crystal & space group & case & method & remark & result \\
\hline
monoclinic RbSrCaGeN$_3$ & C2/m, monoclinic & (11$\bar{1}$)-oriented surface & ML-r2SCAN & - & ionization potential 2.2 eV \\
monoclinic NiTi$_8$O$_{18}$ & C2/m, monoclinic & (40$\bar{1}$)-oriented surface, from the bulk band edges & ML-HSE06 & - & ionization potential 8.2 eV \\
Ru2PtGa & I4/mmm & - & ML-HSE06 & - & predicted band gap 0.0 eV \\
monoclinic C$_{14}$Au$_9$MnNO$_5$ & P2$_1$, monoclinic & (11$\bar{3}$)-oriented surface, from the bulk band edges & ML-HSE06 & - & ionization potential 6.1 eV \\
I41/amd TiO2(112) on P21/m ZrSe3(001) & - & - & ML-r2SCAN+rVV10 with HSE06 band edges & - & valence offset (film less substrate) -2.7 eV \\
Pm-3n Cr3Si(100) on Pnnm InS(010), fit 2 & - & - & ML-r2SCAN+rVV10 & this method failed a lab check & work of separation 2.7 J/m² \\
AlP (001) covered by Au & - & - & ML-r2SCAN & - & interface energy 0.5 J/m² \\
orthorhombic Sc$_3$Ge$_5$ & Cmcm, orthorhombic & - & ML-r2SCAN & - & plasma frequency 3.4 eV \\
1L-BiOI supported on TaN (110) & - & - & ML-r2SCAN+rVV10 & - & unrelaxed work of separation 1.2 J/m² \\
monoclinic Sc$_3$InO$_6$ & Cm, monoclinic & - & ML-r2SCAN+rVV10 & - & formation energy -3.4 eV/atom \\
monolayer ZrS3 on IrO2(110) & - & - & ML-r2SCAN+rVV10 & - & unrelaxed work of separation 0.8 J/m² \\
glassy tungsten aluminum lead oxide (Al/(W+Al+Pb) = 0.35, Pb/(W+Al+Pb) = 0.17) & - & - & ML-r2SCAN & a learned potential made the glass & static dielectric constant 10 \\
V (110) coating on Zr-terminated orthorhombic perovskite-structured CaZrO$_3$ (010) & - & - & ML-r2SCAN+rVV10 with HSE06 band edges & - & electron barrier 1.5 eV \\
InAlAs$_2$ (001) covered by Hf$_2$Pd & - & - & ML-r2SCAN & - & interface energy 0.3 J/m² \\
Si (100) covered by Zr$_2$Ga, with H segregated at the interface & - & - & ML-r2SCAN with HSE06 band edges & this method failed a lab check & electron barrier 0.2 eV \\
GaAs/Al0.125Ga0.875P0.8125Sb0.1875 on GaP(001) & - & - & ML-HSE06 + spin-orbit coupling & this method failed a lab check & electron barrier from the first layer into the second -0.1 eV \\